Estimated by a model fitted to DFT

Fm-3m LaS(100) on C2/m Ga2O3(100) by estimated r²SCAN+rVV10 (remark: this method failed a lab check: work of separation) -> work per unit area to separate the interface into two free surfaces 0.97 J/m^2
I4/mmm MoSi2(001) on Pnma Cr3C(001) by estimated r²SCAN+rVV10 -> work per unit area to separate the interface into two free surfaces 4.81 J/m^2
K(110) coating on CuAl2-type Ta$_2$Si(112) by estimated r²SCAN+rVV10 (remark: this method has passed no lab check, and failed one on pairs that react) -> reversible work per unit area to separate the interface into two free surfaces 1.1 J/m^2
V$_2$AlC(0001) (P6$_3$/mmc) with a Ni$_3$B(010) (Pnma) overlayer by estimated r²SCAN+rVV10 -> work per unit area to separate the interface into two free surfaces 5.73 J/m^2
P63mc InN(0001)B on P-3m1 MgCl2(0001) by estimated r²SCAN+rVV10 -> work per unit area to separate the interface into two free surfaces 0.22 J/m^2
SrSnO$_3$(001) (Pnma) with a ZnSnP$_2$(110) (I$\bar{4}$2d) overlayer by estimated r²SCAN+rVV10 -> work per unit area to separate the interface into two free surfaces 1.39 J/m^2
Al$_3$Sc(111) coating on rutile-type OsO$_2$(101) by estimated r²SCAN+rVV10 (remark: this method has passed no lab check, and failed one on pairs that react) -> reversible work per unit area to separate the interface into two free surfaces 3.56 J/m^2
NiAl(110) coating on thortveitite-type Y$_2$Si$_2$O$_7$(110) by estimated r²SCAN+rVV10 (remark: this method failed a lab check: a work of adhesion's change between two substrates) -> reversible work per unit area to separate the interface into two free surfaces 0.98 J/m^2
CoAl(110) (Pm$\bar{3}$m) with a Hf$_3$AlN(001) (Cmcm) overlayer by estimated r²SCAN+rVV10 -> work per unit area to separate the interface into two free surfaces 3.54 J/m^2
Ni(110) (Fm$\bar{3}$m) with a Zr$_2$Ni(101) (I4/mcm) overlayer by estimated r²SCAN+rVV10 -> work per unit area to separate the interface into two free surfaces 4.56 J/m^2
Mg$_2$Ge(111) (Fm$\bar{3}$m) with a Ni$_2$Ge(101) (Pnma) overlayer by estimated r²SCAN+rVV10 (remark: this method failed a lab check: work of separation) -> work per unit area to separate the interface into two free surfaces 1.77 J/m^2
Cmmm BiTi8O7(010) on R-3c AlF3(11-20) by estimated r²SCAN+rVV10 (remark: this method failed a lab check: work of separation) -> work per unit area to separate the interface into two free surfaces 0.96 J/m^2
Cmce CoGe2(111) on P63/mmc Ru(10-11) by estimated r²SCAN+rVV10 -> work per unit area to separate the interface into two free surfaces 3.85 J/m^2
Fe$_2$B(101) (I4/mcm) with a Zr$_5$Ge$_3$(0001) (P6$_3$/mcm) overlayer by estimated r²SCAN+rVV10 -> work per unit area to separate the interface into two free surfaces 3.37 J/m^2
Sr$_2$Nb$_5$O$_9$(001) (P4/mmm) with a CoAl(110) (Pm$\bar{3}$m) overlayer by estimated r²SCAN+rVV10 -> work per unit area to separate the interface into two free surfaces 1.96 J/m^2
ThRh$_3$(100) (Pm$\bar{3}$m) with a MgAu(100) (Pm$\bar{3}$m) overlayer by estimated r²SCAN+rVV10 -> work per unit area to separate the interface into two free surfaces 3.63 J/m^2
BeS(100) (F$\bar{4}$3m) with a Ti(10$\bar{1}$0) (P6$_3$/mmc) overlayer by estimated r²SCAN+rVV10 (remark: this method failed a lab check: work of separation) -> work per unit area to separate the interface into two free surfaces 2.54 J/m^2
P6/mmm NbB2(0001) on P-3m1 HfS2(0001) by estimated r²SCAN+rVV10 (remark: this method failed a lab check: work of separation) -> work per unit area to separate the interface into two free surfaces 2.12 J/m^2
Fm-3m LaMg3(110) on F-43m ZnS(110) by estimated r²SCAN+rVV10 (remark: this method failed a lab check: work of separation) -> work per unit area to separate the interface into two free surfaces 1.44 J/m^2
Pm-3m LiTl(100) on Cmc21 SrBi2Ta2O9(100) by estimated r²SCAN+rVV10 (remark: this method failed a lab check: work of separation) -> work per unit area to separate the interface into two free surfaces 1.72 J/m^2
P6/mmm SrAg5(0001) on P63/mmc Nd(0001) by estimated r²SCAN+rVV10 -> work per unit area to separate the interface into two free surfaces 2.01 J/m^2
Pmmn Cu3Al(100) on Fm-3m Al(110) by estimated r²SCAN+rVV10 -> work per unit area to separate the interface into two free surfaces 2.37 J/m^2
TiTe$_2$(0001) (P$\bar{3}$m1) with a V(110) (Im$\bar{3}$m) overlayer by estimated r²SCAN+rVV10 -> work per unit area to separate the interface into two free surfaces 2.03 J/m^2
Ba$_2$OTe(001) (P4/nmm) with a CaSe(100) (Fm$\bar{3}$m) overlayer by estimated r²SCAN+rVV10 -> work per unit area to separate the interface into two free surfaces 0.32 J/m^2